Estimated by a model fitted to DFT

Compound & Space group & Case & Method & Remark & Result \\
\hline
low quartz (SiO$_2$) & - & Fe interstitial adjacent to Ge substituting for Si (Fe$_\text{i}$–Ge$_\text{Si}$) & ML-HSE06 hybrid DFT & - & E$_{bind}$ for (Ge$_\text{Si}$-Fe$_\text{i}$) (q = 0) formed from Ge$_\text{Si}$ (q = 0) + Fe$_\text{i}$ (q = 0) (positive if bound) 0.49 eV \\
HfO2 & Pca21 & P on Hf's site next to interstitial K & ML-predicted HSE06 hybrid DFT & - & E$_{bind}$ for (P$_\text{Hf}$-K$_\text{i}$) (q = -2) formed from P$_\text{Hf}$ (q = -3) + K$_\text{i}$ (q = +1) (positive if bound) 1.52 eV \\
diamond (C) & - & K interstitial adjacent to a substitutional N atom (K$_\text{i}$–N$_\text{C}$) & ML-HSE06 hybrid DFT & - & E$_{bind}$ for (N$_\text{C}$-K$_\text{i}$) (q = 0) formed from N$_\text{C}$ (q = -1) + K$_\text{i}$ (q = +1) (positive if bound) 2.66 eV \\
rhombohedral AlLaO$_3$ & - & H interstitial adjacent to Na substituting for Al (H$_\text{i}$–Na$_\text{Al}$) & ML-estimated HSE06 hybrid DFT & - & E$_{bind}$ for neutral defects (positive if bound) 5.2 eV \\
4H-SiC & - & Cu interstitial adjacent to Br substituting for C (Cu$_\text{i}$–Br$_\text{C}$) & ML-HSE06 hybrid DFT & shallow levels aren't counted & (+/2+) charge transition level above the VBM 2.28 eV \\
corundum (Al$_2$O$_3$) & - & H interstitial adjacent to I substituting for O (H$_\text{i}$–I$_\text{O}$) & ML-estimated HSE06 hybrid DFT & shallow levels aren't counted & (0/2+) charge transition level above the VBM 5.12 eV \\
GaAs & - & Ta substituting for Ga adjacent to Ta substituting for Ga (TaGa–TaGa) & ML-HSE06 hybrid DFT & shallow levels aren't counted & (2+/3+) charge transition level above the VBM 0.07 eV \\
beta-Si3N4 & P63/m & Al on Si's site next to Sn on Si's site & surrogate HSE06 hybrid DFT & - & E$_{bind}$ for (Al$_\text{Si}$-Sn$_\text{Si}$) (q = -1) formed from Al$_\text{Si}$ (q = -1) + Sn$_\text{Si}$ (q = 0) (positive if bound) -0.09 eV \\
CuAu-I ordered GaInAs$_2$ & - & Si substituting for In adjacent to C substituting for In (SiIn–CIn), ordered alloy structure & estimated HSE06 hybrid DFT & - & E$_{bind}$ for Fermi energy at the conduction band edge (positive if bound) -0.16 eV \\
beta-Ga2O3 & C2/m & Hf on Ga's site next to Si on Ga's site & ML-estimated HSE06 hybrid DFT & - & E$_{bind}$ for Fermi level at the host's own trapped hole's level (positive if bound) -0.28 eV \\
wurtzite GaN & P63mc & Al on Ga's site next to Re on Ga's site & estimated HSE06 hybrid DFT & shallow levels aren't counted & (2+/3+) charge transition level above the VBM 0.62 eV \\
GeO2 & P42/mnm & Br migration by the interstitial mechanism, rutile, charge -1 & estimated r2SCAN meta-GGA & - & migration barrier 0.46 eV \\
zinc-blende SiGe & - & Li interstitial adjacent to Pd substituting for Si (Li$_\text{i}$–Pd$_\text{Si}$), ordered alloy structure & ML-HSE06 hybrid DFT & shallow levels aren't counted & (-/0) charge transition level above the VBM 0.67 eV \\
ZrO$_2$ & P2$_1$/c, monoclinic & Pd hopping between interstitial positions, monoclinic, singly positive & ML-estimated r2SCAN meta-GGA & - & migration barrier 2.77 eV \\
c-BN & - & Re substituting for B adjacent to La substituting for B (ReB–LaB) & ML-predicted HSE06 hybrid DFT & - & E$_{bind}$ for Fermi energy at mid-gap (positive if bound) 0.59 eV \\
MoS2 & P63/mmc & Sb migration by the interstitial mechanism, bulk 2H, charge -1 & ML-HSE06 hybrid DFT & - & migration barrier 0.96 eV \\